# Predictions of a model fitted to DFT for known or invented materials

* tetragonal CsAuCl3(112)/orthorhombic BaZnF4(010) heterointerface: ML-r2SCAN+rVV10 with HSE06 band edges valence offset (film less substrate) 2.52 eV
* wolframite-type ZnWO4(110)/cubic BaSe(100) heterointerface: ML-r2SCAN+rVV10 with HSE06 band edges valence offset (film less substrate) -2.77 eV
* tetragonal LaOCl(001)/cubic Si(111) heterointerface, lattice match 3: ML-r2SCAN+rVV10 with HSE06 band edges valence offset (film less substrate) -3.23 eV
* TiO2(112) [I41/amd]/cubic InP(110) heterointerface, lattice match 2: ML-r2SCAN+rVV10 with HSE06 band edges valence offset (film less substrate) -2.72 eV
* marcasite-type OsSb2(110)/cubic Si(110) heterointerface, lattice match 4: ML-r2SCAN+rVV10 with HSE06 band edges valence offset (film less substrate) -0.41 eV
* cubic Si(100)/cubic PbSe(110) heterointerface: ML-r2SCAN+rVV10 with HSE06 band edges valence offset (film less substrate) 0.00 eV
* trigonal HfS2(0001)/orthorhombic NdRhO3(001) heterointerface: ML-r2SCAN+rVV10 with HSE06 band edges (remark: 4f levels left out) valence offset (film less substrate) -0.44 eV
* cubic Ge(111)/rhombohedral Bi2Te2Se(0001) heterointerface: ML-r2SCAN+rVV10 with HSE06 band edges valence offset (film less substrate) 0.79 eV
* monoclinic Nb2O5(111)/rhombohedral CaCN2(01-12) heterointerface: ML-r2SCAN+rVV10 with HSE06 band edges valence offset (film less substrate) -2.00 eV
* F-43m ZnSe(110) on P3121 Se(10-10): ML-r2SCAN+rVV10 with HSE06 band edges valence offset (film less substrate) -0.41 eV
* cubic MgAl2O4(100)/cubic SrZrO3(100) heterointerface: ML-r2SCAN+rVV10 with HSE06 band edges valence offset (film less substrate) -1.45 eV
* monoclinic ZnSiO3(110)/monoclinic TaON(100) heterointerface: ML-r2SCAN+rVV10 with HSE06 band edges valence offset (film less substrate) -1.20 eV
* P-3m1 CaCd2P2(10-11) on Pnma Sb2Se3(100): ML-r2SCAN+rVV10 with HSE06 band edges valence offset (film less substrate) 0.99 eV
* tetragonal BaCu2O2(001)/monoclinic Ta2O5(100) heterointerface: ML-r2SCAN+rVV10 with HSE06 band edges valence offset (film less substrate) 2.27 eV
* TiO2(100) [P42/mnm]/tetragonal Cu2ZnSiTe4(110) heterointerface: ML-r2SCAN+rVV10 with HSE06 band edges valence offset (film less substrate) -2.80 eV
* cubic SiGe(110)/SiO2(001) [P41212] heterointerface: ML-r2SCAN+rVV10 with HSE06 band edges valence offset (film less substrate) 4.26 eV